Machine-learning estimates, not calculations

β-Ga2O3 in C2/m, No. 12, complex of Ga-site W and interstitial vanadium by ML-HSE06 => binding energy (W(Ga)^0 + vanadium(i)^+ -> (W(Ga)–vanadium(i))^+, energy cost of separating the pair) 0.55 eV
3C-SiC, N(i)–Na(i) pair by ML-estimated HSE06 => binding energy (N(i)^0 + Na(i)^+ -> (N(i)–Na(i))^+, energy cost of separating the pair) 0.63 eV
monoclinic HfO2 in P2_1/c, No. 14, Cu(Hf)–P(O) pair by ML-HSE06 => binding energy (EF at the CBM, energy cost of separating the pair) 0.23 eV
zinc-blende GaAs in F-43m, No. 216, Te(As)–K(i) pair by ML-predicted HSE06 => binding energy (Te(As)^+ + K(i)^+ + 2 e⁻ -> (Te(As)–K(i))^0, energy cost of separating the pair) -0.2 eV
diamond cubic Si in Fd-3m, S on Si's site next to interstitial vanadium (V, which isn't a vacancy) by ML-predicted HSE06 => binding energy (EF at the VBM, energy cost of separating the pair) -0.23 eV
BN in F-43m, No. 216, F(i)–Fe(i) pair by ML-predicted HSE06 => binding energy (neutral pair from neutral constituents, energy cost of separating the pair) 4.42 eV
baddeleyite (ZrO2), F(O)–O(i) pair by ML-estimated HSE06 => binding energy (Fermi level at the host's own trapped hole's level, energy cost of separating the pair) -0.98 eV
β-Si3N4, C(Si)–Mg(Si) pair by estimated HSE06 => binding energy (C(Si)^0 + Mg(Si)^- -> (C(Si)–Mg(Si))^-, energy cost of separating the pair) 1.2 eV
bixbyite In2O3, F(O)–Mn(In) pair by ML-HSE06 => binding energy (neutral pair from neutral constituents, energy cost of separating the pair) 0.12 eV
wurtzite AlN, Fe(Al)–Be(i) pair by ML-predicted HSE06 => binding energy (neutral pair from neutral constituents, energy cost of separating the pair) 1.38 eV
alpha-Al2O3 in R-3c, As on O's site next to B on Al's site by surrogate HSE06 => binding energy (As(O)^3+ + B(Al)^0 -> (As(O)–B(Al))^3+, energy cost of separating the pair) 2.91 eV
α-quartz SiO2 in P3221, Be on Si's site next to Sb on Si's site by surrogate HSE06 => binding energy (Be(Si)^- + Sb(Si)^+ -> (Be(Si)–Sb(Si))^0, energy cost of separating the pair) 1.54 eV
periclase (MgO), Br(O)–Ga(O) pair by ML-HSE06 => binding energy (Br(O)^- + Ga(O)^- -> (Br(O)–Ga(O))^2-, energy cost of separating the pair) 0.88 eV
HfZrO4 in Pc, No. 7, Sc(Zr)–V(Zr) pair, an ordered alloy by surrogate HSE06 => binding energy (neutral pair from neutral constituents, energy cost of separating the pair) 0.74 eV
2H-WS2 in P63/mmc, C on S's site next to Se on S's site by estimated HSE06 => binding energy (C(S)^2- + Se(S)^0 -> (C(S)–Se(S))^2-, energy cost of separating the pair) 0.05 eV
diamond (C), Bi(C)–C(i) pair by surrogate HSE06 => binding energy (Bi(C)^- + C(i)^0 -> (Bi(C)–C(i))^-, energy cost of separating the pair) 3.89 eV